Machine-learning estimates, not calculations

{"formula": "2H-WSe2", "sg": "P63/mmc", "case": "Cd on the W site paired with a K interstitial", "xc": "ML-predicted HSE06", "remark": "shallow levels aren't counted", "transition level above valence band (-1/-2) [eV]": 1.03}
{"formula": "beta-Si3N4", "case": "nearest-neighbor pair of lithium substituting for silicon and carbon at a silicon site", "xc": "surrogate HSE06", "binding energy (Fermi level at the conduction band's bottom) [eV]": -2.19}
{"formula": "α-quartz SiO2", "case": "Sn on Si's site next to interstitial Cr", "xc": "estimated HSE06", "binding energy (positive if they attract) (between neutral defects) [eV]": 1.58}
{"formula": "garnet Y3Al5O12", "case": "As_O-V_O pair, q = +1", "xc": "ML-estimated r2SCAN", "migration barrier [eV]": 2.21}
{"formula": "ferroelectric orthorhombic HfO2", "case": "complex of a single Si atom replacing Hf and the Re_Hf substitutional defect at nearest-neighbour separation", "xc": "ML-predicted HSE06", "remark": "shallow levels aren't counted", "location of ε(+4/+3) above the valence band edge [eV]": 0.27}
{"formula": "monoclinic ZrO2", "case": "interstitial Li atom directly beside Sb on the Zr sublattice", "xc": "ML-estimated HSE06", "charge-conserving binding energy for Sb_Zr(+1) + Li_i(+1) → Sb_Zr–Li_i(+2) [eV]": -0.02}
{"formula": "4H-SiC", "sg": "P63mc", "case": "V_C-F_i complex", "xc": "ML-predicted HSE06", "remark": "shallow levels aren't counted", "transition level above valence band (+1/0) [eV]": 1.92}
{"formula": "crystalline InGaZnO4, with Ga and Zn ordered in rows", "case": "Si substituting for Ga beside a Re_Ga substitution", "xc": "estimated HSE06", "binding energy (positive if they attract) (Re_Ga(+2) + Si_Ga(+1) → Re_Ga–Si_Ga(+3)) [eV]": -0.5}
{"formula": "rutile TiO2", "case": "Sn_Ti-V_O pair", "xc": "ML-predicted HSE06", "charge-conserving binding energy for Sn_Ti(0) + v_O(+2) → Sn_Ti–v_O(+2) [eV]": 0.02}
{"formula": "silicon", "case": "S at a site normally held by Si next to B substituting for Si", "xc": "surrogate HSE06", "binding energy (positive if they attract) (between neutral defects) [eV]": 1.4}
{"formula": "SnO2", "sg": "P42/mnm", "case": "interstitial Fe atoms [+1], rutile", "xc": "ML-predicted HSE06", "migration barrier [eV]": 0.21}
{"formula": "orthorhombic Si2N2O", "case": "B occupying one Si site directly beside Se on the O sublattice", "xc": "surrogate HSE06", "remark": "shallow levels aren't counted", "thermodynamic charge transition level (+2/+1) from the valence band [eV]": 0.54}
{"formula": "wurtzite GaN", "case": "substitutional La on the Ga sublattice paired with interstitial Cr", "xc": "surrogate HSE06", "remark": "shallow levels aren't counted", "ε(+3/+2) referenced to the valence band edge [eV]": 0.61}
{"formula": "HfZrO4", "sg": "Pc", "case": "Ca on Hf's site next to La on Zr's site, an ordered alloy", "xc": "ML-HSE06", "remark": "shallow levels aren't counted", "thermodynamic charge transition level (0/-1) from the valence band [eV]": 0.93}
{"formula": "fluorite CaF2", "case": "0 state of vacancy-assisted Si on Ca sites (with V_Ca)", "xc": "estimated r2SCAN", "diffusion barrier [eV]": 2.12}
{"formula": "2H-MoS2", "case": "extra Fe atom between lattice sites directly beside interstitial F", "xc": "estimated HSE06", "pair binding energy for a Fermi level at the conduction band's bottom [eV]": 0.4}